ML-r2SCAN gives calcium nickel hydride (CaNi2H2) (I4/mmm, No. 139) an electronic density of states at the Fermi level N(E_F) of 0.304 per eV per atom. ML-r2SCAN gives Rh4Ir6In5Zr3La10 (Amm2, No. 38) an electronic density of states at the Fermi level N(E_F) of 0.74 per eV per atom. ML-r2SCAN predicts that nickel tin sulfide (Ni6Sn2S) (P-62m, No. 189) has an electronic density of states at the Fermi level N(E_F) of 0.365 per eV per atom. ML-r2SCAN gives Sb12Fe6In (Im-3, No. 204) an electronic density of states at the Fermi level N(E_F) of 0.374 per eV per atom. ML-r2SCAN gives V9P4Se8 (P-6m2, No. 187) an electronic density of states at the Fermi level N(E_F) of 0.262 per eV per atom. ML-r2SCAN predicts that the Hf-Ti compound HfTi5 (Immm, No. 71) has an electronic density of states at the Fermi level N(E_F) of 0.74 per eV per atom. ML-r2SCAN gives the Co-Pt-Pd compound Co2Pt5Pd (Immm, No. 71) an electronic density of states at the Fermi level N(E_F) of 0.87 per eV per atom. ML-r2SCAN gives the Y-Rh-Ag-Zn compound Y2RhAgZn4 (Amm2, No. 38) an electronic density of states at the Fermi level N(E_F) of 0.539 per eV per atom.